Estimates only: a machine-learned model predicted what each named method would give, and no value below is a calculation or measurement. Some random noise has been added.

For the Ta_Ge-Ta_i complex in diamond-cubic germanium (Fd-3m, cubic), the binding energy (positive if they attract) (between neutral defects) expected from surrogate HSE is 1.8 eV.
If you need the segregation energy (energy change on moving the dopant from inside the semiconductor to its most stable interface site) for Al at an interstitial site at the interface of SiGe(001) with an overlayer of Pt (remark: an idealized interface), surrogate r²SCAN gives -4.09 eV.
In the case of Sn(100) on rhombohedral trifluoride-type AlF3(11-20) with Cr at a dose of 8.7e14 cm^-2 where the two meet (remark: not checked against measurements), the relaxed work of separation from surrogate r²SCAN is 0.5 J/m^2.
Surrogate HSE sequential binding energy (energy with which the preformed neutral cluster holds one further neutral interstitial) for one Li atom in an interstitial position held at a vacancy whose nearest neighbours include one Se in Ge: about 2.0 eV.
The relaxed separation energy per unit area obtained with surrogate r2SCAN+rVV10 for the Cu(111)/lithium niobate-type LiNbO3(11-20) stack with 2.4e14 Cl atoms per square centimetre between the layers (remark: this method failed a lab check: a work of adhesion's change between two substrates) is 0.8 J/m^2.
Modelling an extra vanadium atom between lattice sites at the junction of Lu and Si(001) (remark: an idealized interface) with surrogate r²SCAN, one finds that the dopant segregation energy (best interface site relative to the semiconductor interior, negative if the interface is preferred) is -2.1 eV.
With the surrogate r2SCAN+rVV10 functional, the relaxed interfacial work of separation for the interface between CoAl(110) and TiSi2(111) (C54 type) containing 3.3 B atoms per square nanometre (remark: this method has passed no lab check, and failed one on pairs that react) works out to about 3.2 J/m^2.
The table lists the surrogate r²SCAN interface segregation energy (lowest-energy interface site minus semiconductor bulk site) for the Yb/Si(001) interface with one Zn atom in an interstitial position (remark: an idealized interface) as about -2.9 eV.
The short answer is that the surrogate HSE binding energy (positive if they attract) (between neutral defects) for an Au–Mo defect pair (Au_Sc–Mo_i) in cubic Sc2O3 (Ia-3) is about 5.15 eV.
Modelling As on the Si sublattice at the plane of contact between VGe2 and Si(111) (remark: an idealized interface) with surrogate r²SCAN, one finds that the segregation energy per atom (most stable interface position minus a position inside the semiconductor) is -0.9 eV.
Evaluating the E_bind (energy cost of separating the pair) for neutral pair from neutral constituents for the (Pt_{i}–Sn_{Si}) defect complex in zincblende SiGe (F-43m, alloy with ordered site occupancy) with surrogate HSE gives 0.27 eV.
Note that the surrogate HSE binding energy Eb (neutral pair from neutral constituents, isolated defects minus complex) for a Feᵢ-Pdᵢ pair in ceria (CeO₂) (Fm3̄m) is 1.5 eV.
